ML estimates for materials that may not exist (not simulated directly):

ML-r2SCAN+U predicts that LiSb2(PO4)3 (P-42m) has a hole-polaron binding energy Eb of 355 meV.
ML-r2SCAN+rVV10 and r2SCAN gives Rb2CrS4 (Pnma) a hole-polaron binding energy Eb of 61 meV.
ML-r2SCAN+rVV10 and r2SCAN predicts that CsMgI3 (R3m) has a hole-polaron binding energy Eb of 81 meV.
ML-r²SCAN predicts that rhombohedral barium mercury palladium oxide Ba3HgPdO6 (R-3c) has a hole-polaron binding energy Eb of 159 meV.
ML-r²SCAN predicts that trigonal GaIn3Al21Ba3N27 (P-3m1) has a hole-polaron binding energy Eb of 200 meV.
ML-r2SCAN+rVV10 and r2SCAN predicts that MgZnTeS (R3m) has a hole-polaron binding energy Eb of 34 meV.
ML-r²SCAN gives orthorhombic Sc3AsO7 (Cmcm) a hole-polaron binding energy Eb of 251 meV.
ML-r²SCAN predicts that CdZn3S4 (P-43m) has a hole-polaron binding energy Eb of 49 meV.
ML-r2SCAN+rVV10 and r2SCAN gives cubic Cd5Zn8MgTe10Se4 (P-43m) a hole-polaron binding energy Eb of 19.0 meV.
ML-r²SCAN predicts that MgInPSe (R3m) has a hole-polaron binding energy Eb of 28 meV.
ML-r²SCAN gives tetragonal ordered HgGe0.5Si0.5P2 (I-4) a hole-polaron binding energy Eb of 6.5 meV.
ML-r²SCAN gives tetragonal Ga5AgSe4O4 (P-42m) a hole-polaron binding energy Eb of 87 meV.
ML-r²SCAN gives orthorhombic calcium cadmium sulfide Ca2CdS3 (Fdd2) a hole-polaron binding energy Eb of 105 meV.
ML-r2SCAN+rVV10 and r2SCAN predicts that orthorhombic Bi2B3Te10 (Amm2) has a hole-polaron binding energy Eb of 9.3 meV.
ML-r²SCAN predicts that orthorhombic SmO2H2Br (Pnma) has a hole-polaron binding energy Eb of 189 meV.
ML-r²SCAN predicts that Ga5P3Te3 (Pmm2) has a hole-polaron binding energy Eb of 12.0 meV.
ML-r²SCAN predicts that AgLuSnS4 (Imma) has a hole-polaron binding energy Eb of 37 meV.
ML-r2SCAN+rVV10 and r2SCAN predicts that CsK2BS3 (Pmmn) has a hole-polaron binding energy Eb of 129 meV.
ML-r²SCAN gives ZnGaAsS (R3m) a hole-polaron binding energy Eb of 16.9 meV.
ML-r2SCAN+rVV10 and r2SCAN predicts that hexagonal SrLiPO4 (P63) has a hole-polaron binding energy Eb of 394 meV.
ML-r2SCAN+rVV10 and r2SCAN predicts that monoclinic La6Cs2N2O7 (C2/m) has a hole-polaron binding energy Eb of 258 meV.
ML-r2SCAN+rVV10 and r2SCAN predicts that rhombohedral thallium yttrium sulfide TlYS2 (R-3m) has a hole-polaron binding energy Eb of 41 meV.
ML-r²SCAN predicts that tetragonal ordered Mg0.5Cd0.25Zn0.25Se (I-42m) has a hole-polaron binding energy Eb of 46 meV.
ML-r²SCAN predicts that rhombohedral VTiHf7RbO19 (R-3c) has a hole-polaron binding energy Eb of 352 meV.
ML-r2SCAN+rVV10 and r2SCAN gives Zn2NiPbTe4 (P4/m) a hole-polaron binding energy Eb of 10.1 meV.
ML-r²SCAN gives IrSiPo (P21/c) a hole-polaron binding energy Eb of 5.4 meV.
ML-r2SCAN+rVV10 and r2SCAN predicts that AgMg2AlTe4 (I-42m) has a hole-polaron binding energy Eb of 24.7 meV.
ML-r2SCAN+U predicts that SrMnOsO6 (P312) has a hole-polaron binding energy Eb of 170 meV.
ML-r2SCAN+rVV10 and r2SCAN gives Ba3Sr3Bi2N2 (P63/mmc) a hole-polaron binding energy Eb of 24.4 meV.
ML-r²SCAN predicts that monoclinic holmium gallium oxide Ho4Ga4O11 (Pm) has a hole-polaron binding energy Eb of 201 meV.
ML-r²SCAN predicts that tetragonal SnFeZnNaS5 (I-4) has a hole-polaron binding energy Eb of 57 meV.
ML-r²SCAN gives monoclinic rubidium phosphide RbP5 (P21/m) a hole-polaron binding energy Eb of 20.1 meV.